Machine-learning estimates:

1. Y7Ni16 in I-42m, tetragonal: ML-r²SCAN plasma frequency 1.8 eV
2. HgAsP in Pna21, orthorhombic, Si incorporated on the P sublattice (Si_P): ML-HSE (remark: further charges may be stable) transition level above valence band (0/-1) 0.1 eV